ML estimates for real and hypothetical materials.

AgSbP2S6 in #2 / ML-DFT-HSE06 / estimated band gap 2.1 eV
MgCl2(0001)/SnO(001) stack / ML-r2SCAN+rVV10 with HSE06 band edges / valence-band offset (MgCl2 minus SnO) -4.7 eV
CsAgBaCl4 in #11 / ML-r2SCAN+rVV10 / effective mass of a hole (m*h) 2.1 m₀
ThNI (thorium nitride iodide) in #129, V_I center / ML-DFT-HSE06 (remark: further charges may be stable) / E(+1/0) - E_VBM 3.0 eV
NaY2Mg2AsS4 in I4/mcm / ML-r2SCAN+rVV10 / average electron effective mass 0.4 m₀
triclinic HfZrO4(110) [baddeleyite (110)] with a Zr(0001) overlayer / ML-r2SCAN+rVV10 with HSE06 band edges (remark: this method failed a lab check) / Schottky barrier to the conduction band 0.8 eV
ZrNO4 in #12, (201) surface, from the bulk band edges / ML-DFT-r2SCAN / valence band maximum below the vacuum level 7.3 eV
BaGeO3(001)/tetragonal YSi2(001) interface, lattice match 2 / ML-r2SCAN+rVV10 (remark: this method failed a lab check) / interface separation energy 0.8 J m-2
Cu3SnGe in #166 / ML-DFT-r2SCAN / orientation-averaged linear expansion coefficient α(300 K) 18 ×10⁻⁶ K⁻¹
PbHfO3/Y0.5Bi0.5Al0.25Sc0.75O3 heterojunction (substrate: Ba0.5Pb0.5TiO3(001)) / an ML model of a dielectric-dependent hybrid with spin–orbit coupling (remark: this method failed a lab check) / conduction-band offset (Y0.5Bi0.5Al0.25Sc0.75O3 minus PbHfO3) 1.2 eV
AsSbS glass (atomic ratio As:Sb:S = 8:14:78) / ML-DFT-HSE06 (remark: a learned potential made the glass) / estimated band gap Eg excluding band-tail states 2.3 eV
Na3GaO3 in #2, at a temperature of 300 K / ML-r2SCAN+U / lattice thermal conductivity κl in the absence of isotopic disorder 2.8 W/(m·K)
ZnSiB2P4 in #82, (110) surface / ML-DFT-r2SCAN / surface formation energy 1.3 J m-2
K3AgGe in #160, (10-11) surface / ML-r2SCAN+rVV10 / surface formation energy 0.3 J m-2
Ca5Si3 on a 4H-SiC(000-1) substrate / ML-r2SCAN with HSE06 band edges (remark: this method failed a lab check) / Schottky barrier to the conduction band 2.4 eV
CsCuTe4 in #198 / ML-r2SCAN+rVV10 / estimated band gap 1.1 eV